# Estimates from a network trained on simulations

* NaSiBO4 (P63), (11-20) surface: ML-r2SCAN+U surface energy per unit area 1.2 J m-2
* cubic As4 Cd4 Sn1 (P-43m), (100) surface: ML-DFT (r2SCAN) surface energy per unit area 0.5 J m-2
* orthorhombic Ga1 O7 Sb1 Sc1 Y1 (Ima2), (110) surface: ML-DFT (r2SCAN) surface energy per unit area 1.3 J m-2
* CaRhSn2 (Cmcm), (001) surface: ML-DFT (r2SCAN) surface energy per unit area 1.0 J m-2
* tetragonal P2 Rh2 Y1 (P4/nmm), (001) surface: ML-r2SCAN+D4 surface energy per unit area 1.5 J m-2
* rhombohedral Cu3 Ga3 Ir8 Sn5 Ta8 (R3m), (10-14) surface: ML-DFT (r2SCAN) surface energy per unit area 2.2 J m-2
* tetragonal Be1 N4 Si2 Zn1 (I-42m), (103) surface: ML-DFT (r2SCAN) surface energy per unit area 2.8 J m-2
* monoclinic O8 Pd3 Zn2 (C2/m), (100) surface: ML-DFT (r2SCAN) surface energy per unit area 0.5 J m-2
* BaCu2SnS4 (P3121), (10-10) surface: ML-r2SCAN+rVV10 surface energy per unit area 0.7 J m-2
* hexagonal C1 V1 (P-62m), (10-11) surface: ML-DFT (r2SCAN) surface energy per unit area 2.5 J m-2
* orthorhombic Au3 Ca2 P1 (Pmm2), (122) surface: ML-DFT (r2SCAN) surface energy per unit area 0.8 J m-2
* monoclinic Te8 Tm5 (C2/m), (11-1) surface: ML-r2SCAN+rVV10 surface energy per unit area 0.5 J m-2
* YTa4N6 (Cmcm), (150) surface: ML-DFT (r2SCAN) surface energy per unit area 1.9 J m-2
* tetragonal Ho1 In7 Pd2 (I4/mmm), (118) surface: ML-DFT (r2SCAN) surface energy per unit area 0.9 J m-2
* orthorhombic Cd1 Hf1 Mg1 S4 (Imma), (001) surface: ML-r2SCAN+rVV10 surface energy per unit area 0.7 J m-2
* trigonal Co3 Mn1 Rh2 (P-3m1), (10-10) surface: ML-DFT (r2SCAN) surface energy per unit area 2.3 J m-2